Source of all values: a machine-learned model estimating the named method's output, not calculations or measurements. Some random noise has been added.

For the association energy (positive if bound) for neutral pair from neutral constituents for a W–Y defect pair (W_N–Y_Si) in sinoite (disilicon dinitride oxide), the estimated DFT-HSE06 value is 2.4 eV.
For the arsenic-hydrogen pair (As(O)–H(O)) in bixbyite indium sesquioxide (Ia-3), estimated DFT-HSE06 gives the binding energy E_b for neutral pair from neutral constituents (positive if bound) as 0.4 eV.
Note that the estimated DFT-HSE06 E_bind for neutral defects (positive = bound) for a Te-on-C substitution paired with a N-on-C substitution (Te_C–N_C) in 4H-SiC is 1.3 eV.
Applied to the complex formed by the hafnium interstitial and the gold interstitial in alpha-quartz silica, estimated DFT-HSE06 gives the binding energy (positive if they attract) (between neutral defects) as about 4.3 eV.
The estimated DFT-HSE06 value of the binding energy for the Ga_W substitutional defect immediately neighbouring an extra F atom on the monolayer in single-layer WS₂ (remark: all defects neutral) is 1.4 eV.
The association energy (positive means attraction) for neutral pair from neutral constituents for Se on C's site next to interstitial Hf in 3C-SiC (F-43m), according to estimated DFT-HSE06, is -0.9 eV.
The estimated DFT-HSE06 number for the complex binding energy (neutral defects, positive means attraction) of the complex formed by a Ta dopant on a N site and a Ni interstitial in sinoite (N$_2$OSi$_2$) is 1.6 eV.
Note on Mn_B-Si_N in h-BN: binding energy Eb (positive means attraction) for neutral defects with estimated DFT-HSE06 is 2.73 eV.
As for a Br$_\text{O}$-Ti$_\text{i}$ pair in α-quartz GeO$_{2}$, the complex binding energy for neutral defects (positive means attraction) with estimated DFT-HSE06 comes out at -1.3 eV.
When an extra Al atom on the monolayer as a nearest neighbour of a single Ru atom replacing Mo in single-layer MoS₂ is treated with estimated DFT-HSE06, the pair binding energy (energy of the isolated neutral defects minus that of the neutral pair) is 1.88 eV.
What does estimated DFT-HSE06 give for the binding energy E_b (neutral pair from neutral constituents, > 0 is attractive) of a pair made of a S dopant on a Te site and a F dopant on a Te site (S_Te–F_Te) in cubic zinc telluride? about 0.17 eV.
The predicted binding energy Eb for neutral pair from neutral constituents (positive means attraction) for a Cr–Ni defect pair (Cr_Al–Ni_i) in corundum (aluminum(III) oxide), using estimated DFT-HSE06, is 2.1 eV.
For an aluminum-for-zirconium substitution next to chromium in an interstitial position in baddeleyite (zirconia), the binding energy (positive if they attract) (between neutral defects) expected from estimated DFT-HSE06 is about 5.3 eV.
